crystal & space group & system & method & result \\
\hline
Ti$_{10}$Al$_{3}$Zn$_{9}$ & Cmmm & (1 3 1) facet & ML-RPBE & E$_{ad}$ of O using RPBE -2.82 eV \\
ZrPdSn & F$\bar{4}$3m & (1 0 0) facet & ML-RPBE & E$_{ads}$ of OH (RPBE) -1.22 eV \\
Rh$_{3}$Fe & Pmmm & (1 1 0) facet & ML-DFT-r2SCAN & energy of oxygen adsorption with the regularized-restored SCAN (r²SCAN) functional -0.07 eV \\
Ta2Os3Al & R-3m & (0001) surface & ML-DFT-r2SCAN & energy of sulfur adsorption with the regularized-restored SCAN (r²SCAN) functional -2.60 eV \\